Formula, Space group, System, Method, Ionization potential [eV]
Ag3PSe4, P-43n, (311) surface, ML-r2SCAN, 5.34